# Predictions of a model fitted to DFT for materials that may not exist (not simulated directly)

With ML-DFT-r2SCAN, we obtain for rhombohedral TiCuIn2O6 (R3) a spacing between the uppermost valence band and the next one of like spin of 0.186 eV. With ML-r2SCAN+rVV10, we obtain for tetragonal CePdBr4Cl2 (I4/mcm) a spacing between the uppermost valence band and the next one of like spin of 0.012 eV. With ML-r2SCAN+U, we obtain for BaLaTi2Co3O10 (C2) a spacing between the uppermost valence band and the next one of like spin of 0.030 eV. With ML-r2SCAN+U+rVV10, we obtain for monoclinic Cs2PuI5Cl (Cm) a spacing between the uppermost valence band and the next one of like spin of 0.049 eV. With ML-r2SCAN+U, we obtain for Ac2CuCoO6 (C2/m) a spacing between the uppermost valence band and the next one of like spin of 0.119 eV. Calculations on tetragonal Li2MnF6 (P4_2/ncm) with ML-r2SCAN+U yield a spacing between the uppermost valence band and the next one of like spin of 0.003 eV. Calculations on triclinic KPuVO6 (P-1) with ML-DFT-r2SCAN yield a spacing between the uppermost valence band and the next one of like spin of 0.190 eV. With ML-DFT-r2SCAN, we obtain for orthorhombic NaAgNpS3 (Cmcm) a spacing between the uppermost valence band and the next one of like spin of 0.007 eV.